Within an ML model of the study of a defect (r²SCAN+rVV10, against HSE06's band edges), a Mg dopant on an In site in NaInSeS in P3m1 (remark: further charges may be stable) is found to have a defect formation energy at mid-gap under the most favorable growth conditions of 0.59 eV.